# Machine-learning estimates for possibly hypothetical materials

When Cu3NiF6 (No. 12) is calculated with ML-HSE06 hybrid DFT, the predicted band gap is 0.04 eV.